Estimates from a network trained on simulations (not simulated directly).

Crystal  Space group  Case  Theory  Remark  Result
triclinic K4SiSb2F14  P-1  -  ML-HSE06  -  high-frequency relative permittivity 2.13
a-SnO2–ZnO–Ga2O3 (64.1 mol% SnO2, 27.2 mol% ZnO, 8.7 mol% Ga2O3)  -  -  ML-r2SCAN+rVV10  a learned potential made the glass  gravimetric density 6.25 g/cm³
orthorhombic ZnAlF5  Immm  -  ML-r2SCAN  -  conduction-band effective mass 0.55 m_0
monoclinic LaAgGe2S6  C2/c  -  ML-HSE06  -  high-frequency relative permittivity 5.76
monoclinic C13H6HgN4OS2  C2/c  -  ML-r2SCAN+rVV10  -  conduction-band effective mass 3.8 m_0
zirconium in platinum at 700 K  -  -  ML-r2SCAN  -  grain boundary segregation free energy -0.16 eV
a-SiO2–ZrO2–P2O5 (64.1 mol% SiO2, 25.4 mol% ZrO2, 10.5 mol% P2O5)  -  -  ML-r2SCAN+rVV10  a learned potential made the glass  gravimetric density 2.86 g/cm³
tetragonal MgCd2Co9Se12  P-4m2  -  ML-r2SCAN+rVV10  -  ΔHf -0.42 eV per atom
film of crystalline IrNi on a-Al2O3  -  -  ML-r2SCAN  a learned potential made the glass; this method failed a lab check  effective work function of the metal on the dielectric 5.13 eV
SmAu3Al7  P4/mmm  Sm and Au on each other's sites, charge: 0  ML-r2SCAN  -  energy cost of swapping two nearby atoms 3.77 eV
monolayer GeS on PdTe2  -  -  ML-r2SCAN+rVV10 with HSE06 band edges  this method failed a lab check  barrier height ΦBn 1.44 eV
rhombohedral ScAgTeS  R-3m  (10-17)-oriented surface, from the bulk band edges  ML-HSE06  -  VBM depth below vacuum 5.44 eV
Sr2VAs3  Cmce  (010) surface, from the bulk band edges  ML-r2SCAN  -  VBM depth below vacuum 3.14 eV
monoclinic BaPdGaF7  C2/c  -  ML-HSE06  -  high-frequency relative permittivity 2.42
orthorhombic silver bismuth selenide  Fdd2  -  ML-r2SCAN+rVV10  -  conduction-band effective mass 0.220 m_0
CrUSe3  Pnma  neutral Se vacancy, Se-rich  ML-r2SCAN+rVV10  -  defect formation enthalpy ΔHf 3.00 eV
rhombohedral Zr6Al16VFe2Cu4S  R-3m  -  ML-HSE06  -  predicted band gap 0.00 eV
orthorhombic TaZn  Pmma  Zn–Ta antisite pair, charge: 0  ML-r2SCAN  -  energy cost of swapping two nearby atoms 1.41 eV
tetragonal KLi2AsSe4  I-42m  -  ML-r2SCAN  -  electronic contribution to the dielectric constant from r2SCAN 4.94
rhombohedral P4O  R-3m  neutral vacancy on the O sublattice, O-rich  ML-r2SCAN  -  defect formation enthalpy ΔHf 2.92 eV
YCu5/AlAs(001) interface  -  -  ML-r2SCAN with HSE06 band edges  this method failed a lab check  barrier height ΦBn 0.60 eV
zinc-blende ZnTe(111)A/monoclinic Cu2SiS3(010)  -  -  ML-r2SCAN+rVV10  this method failed a lab check  interface separation energy 0.51 J/m2
double-layer CrTe2  -  -  ML-r2SCAN+rVV10  this method failed a lab check  separation work 0.509 J/m2
rhombohedral CsAg2TlF6  R3  -  ML-r2SCAN  -  hole effective mass 6.7 m_0
InSe(0001) [P63/mmc]/orthorhombic MgSiN2(100) interface  -  -  ML-r2SCAN+rVV10 with HSE06 band edges  -  VBO (film relative to the substrate) 0.75 eV
Hf2BrN2F  P1  (010) surface  ML-r2SCAN+rVV10  -  VBM depth below vacuum 6.59 eV
hexagonal ScTaNb8N10  P-62m  -  ML-HSE06  -  predicted band gap 0.00 eV
tetragonal Co3Pd4Ge  I4/mmm  (101)-oriented surface  ML-r2SCAN  -  γ_surf 1.63 J/m2
ZnxCd1−xSe (x = 0.5625)/GaAs heterojunction grown on GaAs(001)  -  -  ML-HSE06+SOC  this method failed a lab check  CBO (second layer relative to the first layer) 0.27 eV
a-Ge94Se6 (at.%)  -  -  ML-r2SCAN+rVV10  a learned potential made the glass  E 74 GPa
triclinic PuOsSO7  P-1  -  ML-r2SCAN+rVV10  -  ΔHf -1.90 eV per atom
rhombohedral calcium zirconium oxide  R-3  -  ML-HSE06, on the structure from r2SCAN  -  ε∞ (HSE06) 3.61